Approximate values from a learned model for known or invented materials:

amorphous Si85Ge8C7 oxynitride with 46% N; ML-r2SCAN+rVV10 (remark: a learned potential made the glass); modulus of elasticity 143 GPa